Estimated by a model fitted to DFT

{"compound": "P63/mmc Ti(0001) on Pm-3m MgAg(110)", "method": "ML-predicted r2SCAN+rVV10", "ideal work of separation (W_sep) [J m-2]": 2.84}
{"compound": "Fd3̄m LaNi₂ (111)/R3̄m Ti₅Al₂C₃ (0001) stack", "method": "ML-predicted r2SCAN+rVV10", "ideal work of separation (W_sep) [J m-2]": 2.93}
{"compound": "Pm3̄m NbIr₃ (110)/P6₃/mmc TaS₂ (0001) stack", "method": "ML-predicted r2SCAN+rVV10", "ideal work of separation (W_sep) [J m-2]": 2.25}
{"compound": "Im3̄m Mo (100)/P4/mmm TlAlF₄ (001) stack", "method": "ML-predicted r2SCAN+rVV10", "remark": "this method failed a lab check: work of separation", "ideal work of separation (W_sep) [J m-2]": 0.51}
{"compound": "Fm3̄m Xe (110)/I4̄2d CuGaTe₂ (110) stack", "method": "ML-predicted r2SCAN+rVV10", "ideal work of separation (W_sep) [J m-2]": 0.21}
{"compound": "P4₂/mnm V₈N (100)/Fm3̄m Ag (100) stack", "method": "ML-predicted r2SCAN+rVV10", "ideal work of separation (W_sep) [J m-2]": 3.19}
{"compound": "I4̄3d Y₂C₃ (100)/Fm3̄m LiI (100) stack", "method": "ML-predicted r2SCAN+rVV10", "remark": "this method failed a lab check: work of separation", "ideal work of separation (W_sep) [J m-2]": 0.73}
{"compound": "Fm3̄m ScSb (100)/P6₃/mmc MgMoN₂ (101̄2) stack", "method": "ML-predicted r2SCAN+rVV10", "remark": "this method failed a lab check: work of separation", "ideal work of separation (W_sep) [J m-2]": 1.5}
{"compound": "P213 OsSi(100) on P-3m1 Sm2O2S(0001)", "method": "ML-predicted r2SCAN+rVV10", "ideal work of separation (W_sep) [J m-2]": 1.97}
{"compound": "Pm-3m NbIr3(111) on P4mm PbTiO3(100)", "method": "ML-predicted r2SCAN+rVV10", "remark": "this method failed a lab check: work of separation", "ideal work of separation (W_sep) [J m-2]": 2.02}
{"compound": "Pm3̄m TiRe (110)/Pm3̄m PdCu₃ (110) stack", "method": "ML-predicted r2SCAN+rVV10", "ideal work of separation (W_sep) [J m-2]": 4.34}
{"compound": "P2/c MgWO₄ (110)/Fm3̄m Li₂O (111) stack", "method": "ML-predicted r2SCAN+rVV10", "ideal work of separation (W_sep) [J m-2]": 0.65}
{"compound": "Pnma Ru₄Si₃ (001)/Fm3̄m BaO (100) stack", "method": "ML-predicted r2SCAN+rVV10", "remark": "this method failed a lab check: work of separation", "ideal work of separation (W_sep) [J m-2]": 1.71}
{"compound": "F-43m ZnS(110) on Immm CsS(011)", "method": "ML-predicted r2SCAN+rVV10", "ideal work of separation (W_sep) [J m-2]": 0.25}
{"compound": "Pm3̄m TiRu (100)/Fd3̄m ZnRh₂O₄ (100) stack", "method": "ML-predicted r2SCAN+rVV10", "remark": "this method failed a lab check: work of separation", "ideal work of separation (W_sep) [J m-2]": 5.87}
{"compound": "P6₃/mmc Cd (101̄1)/I4₁/amd CaCrO₄ (101) stack", "method": "ML-predicted r2SCAN+rVV10", "remark": "this method failed a lab check: work of separation", "ideal work of separation (W_sep) [J m-2]": 0.62}
{"compound": "Pm3̄m BaMoO₃ (110)/I4̄2d CdGeAs₂ (100) stack", "method": "ML-predicted r2SCAN+rVV10", "remark": "this method failed a lab check: work of separation", "ideal work of separation (W_sep) [J m-2]": 0.8}
{"compound": "P3̄m1 BaMg₂Sb₂ (0001)/Fm3̄m Na₂S (111) stack", "method": "ML-predicted r2SCAN+rVV10", "ideal work of separation (W_sep) [J m-2]": 1.03}
{"compound": "Al(111) on Pt-ended PtCoO2(0001) (delafossite structure)", "method": "ML-predicted r2SCAN+rVV10", "remark": "this method has passed no lab check, and failed one on pairs that react", "separation work [J m-2]": 5.79}
{"compound": "P4̄m2 Si₃Ge (110) [diamond structure (100)]/P4̄m2 Ga₂AsP (001) [zincblende (100)] stack", "method": "ML-predicted r2SCAN+rVV10", "ideal work of separation (W_sep) [J m-2]": 2.47}
{"compound": "P-6m2 LiPd(10-10) on P-6m2 WN(0001)", "method": "ML-predicted r2SCAN+rVV10", "ideal work of separation (W_sep) [J m-2]": 4.17}
{"compound": "Im3̄m K (100)/I4̄ Cu₂ZnSnS₄ (001) stack", "method": "ML-predicted r2SCAN+rVV10", "remark": "this method failed a lab check: work of separation", "ideal work of separation (W_sep) [J m-2]": 1.89}
{"compound": "P6₃/mmc Co (101̄0)/R3̄m KErTe₂ (112̄0) stack", "method": "ML-predicted r2SCAN+rVV10", "remark": "this method failed a lab check: work of separation", "ideal work of separation (W_sep) [J m-2]": 1.45}
{"compound": "I4₁/amd Sn (100)/Pmmn Ag₃Sn (100) stack", "method": "ML-predicted r2SCAN+rVV10", "ideal work of separation (W_sep) [J m-2]": 1.26}